Values estimated by a neural network:

| Crystal | Symmetry | Theory | Elastic shear modulus [GPa] |
|---|---|---|---|
| Li2BaPdO4 | P63/mmc | ML-r2SCAN+U | 45.6 |